Machine-learning estimates for materials that may not exist (not first-principles results):

BaNa2O4 (space group I41/a); ML-DFT-r2SCAN; polaron-renormalized electron effective mass 3.97 m_e
SrSi6N8 (space group Imm2); ML-DFT-r2SCAN; polaron-renormalized electron effective mass 2.46 m_e
Ba7SrCaSn4AsP9 (space group Cmc21); ML-r2SCAN+rVV10 and r2SCAN; polaron-renormalized electron effective mass 0.63 m_e
C13H8F2N4S (space group C2/c); ML-r2SCAN+rVV10 and r2SCAN; polaron-renormalized electron effective mass 5.4 m_e